These calculated values have been blurred a little, so none is exact

approximate hybrid DFT (HSE06) predicts that Cu on Zn's site next to S on O's site in wurtzite ZnO in P63mc (remark: Cu_Zn–S_O can rearrange into a lower defect) has a (+1/+2) level relative to the valence band maximum of 0.39 eV.
approximate hybrid DFT (HSE06) predicts that a Ga–N defect pair (Ga$_{\mathrm{Ge}}$–N$_{\mathrm{O}}$) in rutile germania in P4$_{2}$/mnm, tetragonal has a (-2/-1) level relative to the valence band maximum of 2.95 eV.
approximate hybrid DFT (HSE06) predicts that a F–S defect pair (F$_{\mathrm{O}}$–S$_{\mathrm{O}}$) in monoclinic hafnia in P2$_{1}$/c, monoclinic (remark: F_O–S_O(+5) may not be converged; a level of F_O–S_O may be missing) has a (+3/+5) level relative to the valence band maximum of 1.19 eV.
approximate hybrid DFT (HSE06) predicts that a Sn–vacancy defect pair (Sn$_{\mathrm{Ga}}$–v$_{\mathrm{O}}$) in β-gallium(III) oxide (remark: at or just beyond a band edge in HSE06) has a (-1/+1) level relative to the valence band maximum of 3.91 eV.
approximate hybrid DFT (HSE06) gives a vacancy–H defect pair (v$_{\mathrm{N}}$–H$_{\mathrm{i}}$) in hexagonal boron nitride an acceptor ionization energy (-1/0) of 4.88 eV.
approximate hybrid DFT (HSE06) gives a Ca–Si defect pair (Ca$_{\mathrm{Ga}}$–Si$_{\mathrm{Ga}}$) in wurtzite gallium(III) nitride in P6$_{3}$mc, hexagonal a (0/+1) level relative to the valence band maximum of 0.36 eV.
approximate hybrid DFT (HSE06) predicts that a Se–vacancy defect pair (Se$_{\mathrm{As}}$–v$_{\mathrm{As}}$) in zinc-blende gallium(III) arsenide (remark: the host may rearrange around Se_As–v_As(0); Se_As–v_As can rearrange into a lower defect) has a (0/+2) level relative to the valence band maximum of 0.71 eV.
approximate hybrid DFT (HSE06) gives a N–Ti defect pair (N$_{\mathrm{O}}$–Ti$_{\mathrm{Hf}}$) in zircon-type hafnium orthosilicate a (+2/+3) level relative to the valence band maximum of 1.08 eV.
approximate hybrid DFT (HSE06) gives a C–vacancy defect pair (C$_{\mathrm{Si}}$–v$_{\mathrm{Si}}$) in β-silicon nitride in P6$_{3}$/m, hexagonal (remark: the host may rearrange around C_Si–v_Si(-1); C_Si–v_Si can rearrange into a lower defect) an acceptor ionization energy (-1/0) of 2.15 eV.
approximate hybrid DFT (HSE06) predicts that a La–Cu defect pair (La$_{\mathrm{Al}}$–Cu$_{\mathrm{i}}$) in α-aluminum oxide in R$\bar{3}$c, rhombohedral (remark: La_Al–Cu_i(+2) is lower with its parts further apart) has a (+1/+2) level relative to the valence band maximum of 2.42 eV.
approximate hybrid DFT (HSE06) gives W on In's site next to interstitial H in InGaZnO4 in P2/m (an ordered alloy) (remark: W_In–H_i(+4) may not be converged) a (+3/+4) level relative to the valence band maximum of 1.62 eV.
approximate hybrid DFT (HSE06) predicts that a Mg–Sn defect pair (Mg$_{\mathrm{Si}}$–Sn$_{\mathrm{Si}}$) in α-quartz silicon dioxide (remark: the host may rearrange around Mg_Si–Sn_Si(+2); the host may rearrange around Mg_Si–Sn_Si(0)) has a (0/+2) level relative to the valence band maximum of 0.26 eV.